Estimates, from a fitted model

# ML-estimated highest phonon frequency [cm⁻¹]; ML-estimated volume per atom [Å³]; ML-estimated formation enthalpy [eV atom⁻¹]; ML-estimated shear modulus [GPa]
Al6Cr4Ga2Ge3O30, 1060 13.7 -2.34 35.9
Li6Cr4As6SeO26, 947 11.5 -1.91 46.9
Ba4HfSn3O12, 753 14.1 -2.87 99
Cs2Hf0.98Re0.02Cl6, 320 31 -2.30 6.7
EuAs2Ge2, 242 24 -0.60 34.2
Ag2SiS3, 580 21 -0.49 15.8
BaTl6CrRe3F23, 640 16.8 -2.42 12.1
Hf1.61Mo0.39P (P-62m), 388 17.0 -1.10 99
Ag2SnTe4Cd, 184 33 -0.23 13.5
Ni3In1.4Ga0.6Se2, 275 16.9 -0.39 32.1
Hf4Si3O14, 1011 10.9 -3.60 114
BaH2CClO3 (C2/m), 3210 13.6 -1.83 15.7
NiSnTe3, 219 27 -0.23 16.3
FeH3, 1753 5.7 0.08 90
WGa2, 265 15.5 -0.03 74
NaSeNO, 1294 18.0 -0.58 11.0
Be3Ge6N10, 914 10.4 -0.58 130
Mn5Te4F2O12, 730 14.2 -1.72 30.2
MgNi2N2, 679 9.8 -0.30 77
SrHfP2, 325 23 -1.38 56
K4Li3BeP3, 777 24 -0.57 13.3
Eu2ZnB4O10, 1243 10.2 -2.93 66
Te0.85Se0.15, 167 33 -0.04 15.4
Ag4SiSe4, 407 23 -0.28 10.4